Estimates for ideal, clean interfaces

cubic Au(111) on a cubic KCl(100) substrate by ML-r2SCAN+rVV10 (remark: this method failed a lab check: work of separation) -> work per unit area to separate the interface into two free surfaces 0.4 J/m2
W(110) on Li3PO4(110) (lithiophosphate structure) by ML-r2SCAN+rVV10 (remark: this method failed a lab check: a work of adhesion's change between two substrates) -> reversible work per unit area to separate the interface into two free surfaces 0.6 J/m2
monazite-type LaPO4(001) covered by Ce(001) by ML-r2SCAN+rVV10 (remark: this method failed a lab check: a work of adhesion's change between two substrates) -> reversible work per unit area to separate the interface into two free surfaces 1.19 J/m2
cubic Li(100) on a TaN(11-20) [P-6m2] substrate by ML-r2SCAN+rVV10 -> work per unit area to separate the interface into two free surfaces 2.38 J/m2
tetragonal TaNi2(110) on a cubic AlP(111)A substrate by ML-r2SCAN+rVV10 (remark: this method failed a lab check: work of separation) -> work per unit area to separate the interface into two free surfaces 3.09 J/m2
hexagonal BaAl2O4(0001) on an orthorhombic Zn2SnO4(001) [spinel (100)] substrate by ML-r2SCAN+rVV10 -> work per unit area to separate the interface into two free surfaces 2.17 J/m2
Sn(100) on LaInO3(001) (orthorhombic perovskite structure) by ML-r2SCAN+rVV10 (remark: this method failed a lab check: a work of adhesion's change between two substrates) -> reversible work per unit area to separate the interface into two free surfaces 0.9 J/m2
monoclinic Ca3WO6(001) on an orthorhombic SrHfO3(010) substrate by ML-r2SCAN+rVV10 -> work per unit area to separate the interface into two free surfaces 2.91 J/m2
cubic Ta(111) on a cubic ThO2(111) substrate by ML-r2SCAN+rVV10 (remark: this method failed a lab check: work of separation) -> work per unit area to separate the interface into two free surfaces 1.88 J/m2
cubic Co2MnGa(100) on a rhombohedral LaCuO2(01-12) substrate by ML-r2SCAN+rVV10 (remark: this method failed a lab check: work of separation) -> work per unit area to separate the interface into two free surfaces 1.78 J/m2
P21/c Pt5Se4(001) on F-43m CdS(110) by ML-r2SCAN+rVV10 (remark: this method failed a lab check: work of separation) -> work per unit area to separate the interface into two free surfaces 0.58 J/m2
orthorhombic PdGe(111) on a cubic DyH2(111) substrate by ML-r2SCAN+rVV10 -> work per unit area to separate the interface into two free surfaces 2.13 J/m2
I-43m Li3NbO4(110) on P-4m2 AlGaAs2(100) [zincblende (110)] by ML-r2SCAN+rVV10 -> work per unit area to separate the interface into two free surfaces 0.82 J/m2
trigonal ZrTe2(0001) on a trigonal MgI2(0001) substrate by ML-r2SCAN+rVV10 (remark: this method failed a lab check: work of separation) -> work per unit area to separate the interface into two free surfaces 0.23 J/m2
C2/c SrGa4O7(100) on P42/mnm SnO2(101) by ML-r2SCAN+rVV10 -> work per unit area to separate the interface into two free surfaces 2.22 J/m2
cubic NiSi2(110) on a monoclinic TaON(100) substrate by ML-r2SCAN+rVV10 (remark: this method failed a lab check: work of separation) -> work per unit area to separate the interface into two free surfaces 0.85 J/m2
monoclinic MoO2(010) on a cubic LuPd(110) substrate by ML-r2SCAN+rVV10 -> work per unit area to separate the interface into two free surfaces 2.51 J/m2
rhombohedral CuRhO2(10-14) on a cubic CdTe(110) substrate by ML-r2SCAN+rVV10 -> work per unit area to separate the interface into two free surfaces 0.99 J/m2
orthorhombic Ir2Si(100) on a rhombohedral LaCuO2(01-12) substrate by ML-r2SCAN+rVV10 (remark: this method failed a lab check: work of separation) -> work per unit area to separate the interface into two free surfaces 1.79 J/m2
tetragonal AlInP2(100) [zincblende (110)] on a cubic SiGe(110) substrate by ML-r2SCAN+rVV10 -> work per unit area to separate the interface into two free surfaces 2.55 J/m2
cubic Fe3Al(100) on a cubic RuSe2(100) substrate by ML-r2SCAN+rVV10 (remark: this method failed a lab check: work of separation) -> work per unit area to separate the interface into two free surfaces 2.7 J/m2
cubic ScNi2(111) on a cubic InP(110) substrate by ML-r2SCAN+rVV10 (remark: this method failed a lab check: work of separation) -> work per unit area to separate the interface into two free surfaces 2.48 J/m2
orthorhombic Mo2C(010) on a cubic LaNi2(110) substrate by ML-r2SCAN+rVV10 -> work per unit area to separate the interface into two free surfaces 3.68 J/m2
rock salt-type TaC(110) covered by RuAl(110) by ML-r2SCAN+rVV10 (remark: this method has passed no lab check, and failed one on pairs that react) -> reversible work per unit area to separate the interface into two free surfaces 4.53 J/m2
P6/mmm LaCu2(10-11) on Fd-3m YRh2(100) by ML-r2SCAN+rVV10 -> work per unit area to separate the interface into two free surfaces 2.96 J/m2
cubic Nb3Te(111) on a cubic PbS(111) substrate by ML-r2SCAN+rVV10 (remark: this method failed a lab check: work of separation) -> work per unit area to separate the interface into two free surfaces 2.33 J/m2
P213 PdGa(100) on Pm-3m ZrIr3(100) by ML-r2SCAN+rVV10 -> work per unit area to separate the interface into two free surfaces 3.79 J/m2
cubic ScAl3(100) on a monoclinic NdB3O6(10-1) substrate by ML-r2SCAN+rVV10 (remark: this method failed a lab check: work of separation) -> work per unit area to separate the interface into two free surfaces 0.9 J/m2
cubic Mo(111) on a rhombohedral BaTiO3(11-20) substrate by ML-r2SCAN+rVV10 (remark: this method failed a lab check: work of separation) -> work per unit area to separate the interface into two free surfaces 1.92 J/m2
Pm-3m SmRh(100) on Fm-3m Yb(100) by ML-r2SCAN+rVV10 -> work per unit area to separate the interface into two free surfaces 2.79 J/m2
Fm-3m LaS(100) on I4/mmm WSi2(001) by ML-r2SCAN+rVV10 -> work per unit area to separate the interface into two free surfaces 1.99 J/m2
C2/m Ni3Sn4(001) on P63/mmc Ti2AlC(0001) by ML-r2SCAN+rVV10 -> work per unit area to separate the interface into two free surfaces 3.74 J/m2